Values estimated by a neural network for real and hypothetical materials (not simulated directly).

Task: estimate the ML-r²SCAN+rVV10 result for C9H9N3O5 (P-1, No. 2).
Answer: estimated bandgap 2.20 eV